Estimates, from a fitted model

Columns: ML-estimated incompressibility [GPa]; ML-estimated Debye temperature [K]; ML-estimated volume per atom [Å^3]; ML-estimated formation enthalpy [eV per atom]; ML-estimated modulus of elasticity [GPa]
Ni5B2Pd5: 201, 340, 11.7, -0.19, 183
Mn4Cd7Si6: 90, 320, 17.1, -0.06, 119
BaTb2O4: 119, 370, 15.9, -3.6, 152
Ti2C0.97B0.03S: 191, 760, 12.5, -1.4, 304
LiSe2: 32.9, 250, 21, -0.66, 45.8
LaGe3Ru3: 143, 330, 17.7, -0.59, 175
Na3TaCuSe5HCl: 23.6, 180, 23, -1.0, 28.2
Cs3Rb4Ca3PbI15: 10.5, 110, 48, -1.6, 14.3
Sr5Mn4GaSb4As3: 42.8, 230, 27, -0.9, 66
Tm2W2O7: 177, 400, 12.2, -2.9, 209
BaPS: 39.3, 250, 28, -1.6, 57
Tb3NbO7: 137, 440, 13.4, -3.6, 195
NaSnF5: 28.1, 270, 15.3, -2.8, 40.9
Ir5C4: 301, 330, 11.3, 0.19, 280
Ga0.85Fe0.15F3: 44.6, 430, 11.9, -2.9, 93
RbAlCoF6: 58, 400, 13.7, -3.2, 82
RuC2.98Pd0.02: 221, 600, 10.0, 0.34, 266
Ta0.99Ti0.01Ge2: 164, 410, 16.3, -0.27, 279
BiSeCl: 30.0, 150, 27, -0.67, 32.3
In2HgGeTe4S: 28.8, 160, 31, -0.34, 34.9
Ba2Sr3P4O15: 76, 410, 13.8, -3.2, 100
Re2Ge0.05C0.95: 379, 420, 11.7, -0.07, 438
BeSi3As2O12: 52, 500, 12.8, -2.4, 94
Ge0.05Pb0.95: 41.0, 100, 30, 0.01, 27.2
SmSrO3: 109, 380, 15.7, -3.3, 134
Si0.97Al0.03O1.972H0.016: 60, 610, 13.2, -3.1, 104
YAs3Pb3O12: 73, 310, 14.6, -1.8, 83
HfS0.8869O0.0771: 148, 320, 17.2, -1.7, 195
Rh4Pt: 266, 420, 14.0, 0.01, 333
DyPSe4: 35.7, 190, 26, -1.0, 41.6
Hf4Co2O: 171, 220, 15.8, -1.1, 161
CuH4P2O8: 38.0, 420, 10.0, -1.7, 60